# Values estimated by a neural network (not simulated directly)

With ML-r2SCAN with HSE06 band edges, we obtain for BAs(001) with a SrSi overlayer (remark: this method failed a lab check) an n-type barrier height of 1.25 eV.

Calculations on 6H-SiC(000-1) with a FeSn overlayer with ML-r2SCAN with HSE06 band edges (remark: this method failed a lab check) yield an n-type barrier height of 1.43 eV.

Calculations on ScSe on Ge(111) with ML-r2SCAN with HSE06 band edges (remark: this method failed a lab check) yield an n-type barrier height of 0.57 eV.

With ML-r2SCAN with HSE06 band edges, we obtain for SiGe(001) with a MoNi4 overlayer (remark: this method failed a lab check) an n-type barrier height of 0.70 eV.

With ML-r2SCAN with HSE06 band edges, we obtain for Cd2SeTe(110) with a V3Ge overlayer (remark: this method failed a lab check) an n-type barrier height of -0.26 eV.

With ML-r2SCAN with HSE06 band edges, we obtain for β-Ga2O3(001) with a ScP overlayer (remark: this method failed a lab check) an n-type barrier height of 0.15 eV.

With ML-r2SCAN with HSE06 band edges, we obtain for Si(001) with a NiZn overlayer, with interfacial In (remark: this method failed a lab check) an n-type barrier height of 0.51 eV.

Calculations on LaOs2 on InGaP2(110) with ML-r2SCAN with HSE06 band edges (remark: this method failed a lab check) yield an n-type barrier height of 0.71 eV.